ML-r²SCAN+U+rVV10 gives Sr₃RuO₆ (strontium ruthenium oxide) (R-3) a CBM effective mass of 7.9 m0.
ML-r²SCAN+rVV10 predicts that CH₇LiN₉ (C2/c) has a CBM effective mass of 7.6 m0.
ML-DFT (r2SCAN) predicts that Er2Al3N5 (R-3m) has a CBM effective mass of 0.49 m0.
ML-r²SCAN+rVV10 gives K₃RbLi₄TeS₃F₂₄ (C2/c) a CBM effective mass of 10.6 m0.
ML-DFT (r2SCAN) predicts that Sr₂Ga₄H₂₂CN (P-1) has a CBM effective mass of 0.99 m0.
ML-r²SCAN+rVV10 gives C₁₃H₁₈N₂O₇ (P1) a CBM effective mass of 9.2 m0.
ML-r²SCAN+rVV10 gives KSr₂InBr₆ (potassium strontium indium bromide) (R3) a CBM effective mass of 1.04 m0.
ML-DFT (r2SCAN) gives Ba3Ge2B6O16 (P-1) a CBM effective mass of 0.66 m0.
ML-DFT (r2SCAN) gives BiZrRuO₆ (bismuth zirconium ruthenium oxide) (P312) a CBM effective mass of 3.0 m0.
ML-DFT (r2SCAN) predicts that Ga₅Sb₃O₁₂ (Ia-3d) has a CBM effective mass of 2.03 m0.
ML-r²SCAN+rVV10 gives Cs₃NaHf₃S₈ (cesium sodium hafnium sulfide) (R-3m) a CBM effective mass of 0.60 m0.
ML-DFT (r2SCAN) gives Cr2HfO8 (Pmn21) a CBM effective mass of 2.24 m0.
ML-r²SCAN+rVV10 gives H13Pt8C7N3O5 (P-1) a CBM effective mass of 1.04 m0.
ML-r²SCAN+rVV10 predicts that BaZnOTe (Cmcm) has a CBM effective mass of 0.37 m0.
ML-DFT (r2SCAN) predicts that Sr₂IrTaO₆ (strontium iridium tantalum oxide) (Fm-3m) has a CBM effective mass of 0.49 m0.
ML-r²SCAN+rVV10 predicts that Rb₂SiCl₅ (Pnma) has a CBM effective mass of 1.76 m0.
ML-r²SCAN+U+rVV10 predicts that KCdMnCl₅ (potassium cadmium manganese chloride) (C2/c) has a CBM effective mass of 0.52 m0.
ML-r²SCAN+U gives MnZn2WF10 (C2221) a CBM effective mass of 10.6 m0.
ML-DFT (r2SCAN) predicts that Ti2RhIrAs2 (Pm) has a CBM effective mass of 1.08 m0.
ML-DFT (r2SCAN) gives Mg₄ZnGe₃Te₂O₁₅ (P1) a CBM effective mass of 1.16 m0.
ML-DFT (r2SCAN) predicts that Ba₃AsPO₈ (R-3m) has a CBM effective mass of 0.57 m0.
ML-DFT (r2SCAN) predicts that Gd₃YO₆ (gadolinium yttrium oxide) (Cmc2₁) has a CBM effective mass of 1.75 m0.
ML-DFT (r2SCAN) predicts that LaMgAuP₂ (lanthanum magnesium gold phosphide) (P3m1) has a CBM effective mass of 0.52 m0.
ML-DFT (r2SCAN) gives Mg4Nb2P4O19 (P-1) a CBM effective mass of 8.5 m0.